Learned estimates of DFT results for known or invented materials:

When Sr3Pd3Ge (Cmcm) is calculated with ML-r2SCAN, the resistivity times mean free path along worst axis is 50 ×10⁻¹⁶ Ω m².
We ran ML-r2SCAN on BaMnTaN3 (P-1) and found that its distance to the next conduction band is 0.5 eV.